# Surrogate-model predictions for materials that may not exist (not simulated directly)

[ML-r2SCAN] BaBi2S6 (Cmce): hole mass = 0.78 m_e
[ML-r2SCAN] triclinic Ag5Au6O20Sc4 (#2): shear modulus = 45.0 GPa
[ML-r2SCAN] orthorhombic La3Zn (#62): predicted band gap = 0.00 eV
[ML-r2SCAN] Y2PtAu3 (Pmm2): predicted band gap = 0.00 eV